Estimates, from a fitted model

# ML-estimated nanoindentation hardness [GPa]
Ti0.697Zr0.123Ta0.1Al1.08 | 5.2
IIrO$_4$ | 8.5
HoSi2Zn2 | 4.67
VMnFeCoGe | 6.4
Fe$_{0.8}$V$_{2.2}$Ge | 9.3
CI2 | 1.13
Cs0.95K0.05Ge | 1.15
Eu$_5$Si$_3$ | 2.68
CRu | 18.2
hexagonal W$_2$GeN (P6$_3$/mmc) | 11.2
Y$_6$InAl$_7$Fe$_2$Ge$_4$ | 6.1
AlNiB$_5$O$_{10}$ | 17.6
Tl$_2$Cd$_2$Cu$_2$O$_5$ | 2.98
Dy$_2$InGaPt$_2$ | 4.86
Yb2Fe2C3 | 9.0
ZrSiRh$_3$ | 7.5
LaMn$_3$Si | 5.9
YEuCuS3 | 2.35
Zr$_{1.08}$Nb$_{0.9}$Al$_{0.804}$Cr$_{3.216}$ | 8.9
Ag$_{0.84}$Sb$_{0.16}$ | 1.83
Nd3Sc5O12 | 10.1
Ir7Ge0.5B2.5 | 11.1
Ge0.91S0.1Se | 1.34
BaZn$_2$N$_2$ | 5.5